Rough figures, taken from calculations and perturbed at random.

Checked the approximate r²SCAN segregation free energy at grain boundaries (ΔF<sub>seg</sub>) for O in Ti at 700 K and got about -0.1 eV.
Approximate HSE | the Ta–Si complex (TaHf–SiHf) in o-hafnium oxide (Pca2<sub>1</sub>) (remark: some electrons of Si_Hf–Ta_Hf(-4) may be the host's own; the host may rearrange around Si_Hf–Ta_Hf(-4)) | (-2/-4) transition level above the valence band | 6.16 eV
Approximate r²SCAN (0/-2) transition level above the valence band for the vacancy–O complex (VN–ON) in c-boron nitride (remark: O_N–v_N(-2) can rearrange into a lower defect; O_N–v_N(-2) has rearranged away from the named sites; O_N–v_N can rearrange into a lower defect; at or just beyond a band edge in HSE06): 5.30 eV.
Turning to silicon(100) with a Ru<sub>2</sub>Si overlayer, with La segregation (remark: this method failed its lab check), the approximate r2SCAN with HSE06 band edges n-type barrier height amounts to about 0.2 eV.
With exchange and correlation described by approximate HSE06 (Ansatz, on a learned potential's structure, mesh ang: 32), the segregation energy normalized by the number of defects for a Σ11(332) grain boundary in Mo with S in hole 2 is -2.60 eV.
The entry for monolayer germanium monohydride stacked on monolayer bismuth tellurobromide (remark: unreliable, as it has next to no gap; this method failed a lab check: barrier for holes) records the approximate r2SCAN+rVV10 with HSE06 band edges valence band discontinuity ΔE<sub>v</sub> (positive if higher in the bottom layer) as about -1.5 eV.
When Cl as an interstitial at the interface of Si0.5Ge0.5 on Si(110) (1.19×10¹⁴ per cm²) (remark: the alloy is an ordered stand-in) is treated with approximate r²SCAN, the segregation energy from bulk Si<sub>0.5</sub>Ge<sub>0.5</sub> is 0.0 eV.
Method: approximate r2SCAN+rVV10 with HSE06 band edges; property: n-type barrier height; structure: tantalum disilicide (0001) on lanthanum oxyselenide (0001) (remark: this method failed a lab check: a barrier's change between two metals on one substrate); value: 0.89 eV.
Approximate HSE | the Ga–Bi complex (GaGe–BiGe) in germanium | binding energy of the complex for neutral defects (positive means attraction) | about 1.33 eV
Approximate HSE06 + spin-orbit coupling puts the conduction band discontinuity ΔE<sub>c</sub> (positive if higher in the second layer) for the Hg<sub>0.5</sub>Cd<sub>0.5</sub>S<sub>0.1875</sub>Se<sub>0.8125</sub>/Zn<sub>0.9375</sub>Hg<sub>0.0625</sub>Te interface (substrate: CdSe(001)) at 1.8 eV.
With exchange and correlation described by approximate HSE, the maximum saddle-point energy of jumps in which the solute moves for diffusion of Zn-site Si via Zn vacancies in zinc sulfide (F-43m, zinc-blende, q=0) is about 2.43 eV.
Note that the approximate HSE binding energy of the complex for neutral defects (positive means attraction) for the vacancy–Hf complex (VAl–HfAl) in α-alumina (remark: v_Al can rearrange into a lower defect) is 6.84 eV.
As for the Al dopant occupying Si site 4 in the film of an a-Ti<sub>0.62</sub>(Si,Ge)0.38-on-Si<sub>0.5</sub>Ge<sub>0.5</sub> contact (coordination 6 Ti + 2 Ge + 2 Si, sample 4), the change in n-type Schottky barrier height with approximate r2SCAN (VASP, relaxed, k points: 4) comes out at 0.0 eV.
